* Y4Nb2Fe4O15 in Ia-3: ML-r2SCAN predicted least direct gap slope with log volume 2.0 eV
* triclinic MgAl6Cu4Se12 in No. 1: ML-r2SCAN+rVV10 predicted least direct gap slope with log volume -5.2 eV
* orthorhombic lanthanum(III) telluride (La2Te3) in No. 62: ML-r2SCAN predicted least direct gap slope with log volume 2.4 eV
* rhombohedral Ag3CuS2 in No. 155: ML-r2SCAN predicted least direct gap slope with log volume 0.3 eV
* orthorhombic TiWO3(SeO3) in No. 31: ML-r2SCAN+rVV10 predicted least direct gap slope with log volume 1.7 eV
* Cs4RbZn5As3P2 in P1: ML-r2SCAN+rVV10 predicted least direct gap slope with log volume -1.8 eV
* SrTcIrO6 in P312: ML-r2SCAN predicted least direct gap slope with log volume 0.1 eV
* cubic barium hexafluorotitanate (BaTiF6) in No. 225: ML-r2SCAN predicted least direct gap slope with log volume -2.1 eV
* Dy3AsSnS7 in P63: ML-r2SCAN (remark: 4f levels left out) predicted least direct gap slope with log volume 2.0 eV
* orthorhombic Ca2MgSnS5 in No. 36: ML-r2SCAN+rVV10 predicted least direct gap slope with log volume 0.8 eV
* rhombohedral CsIrF6 in No. 148: ML-r2SCAN predicted least direct gap slope with log volume 0.1 eV
* orthorhombic potassium lanthanum fluoride (KLaF4) in No. 62: ML-r2SCAN+U predicted least direct gap slope with log volume -2.9 eV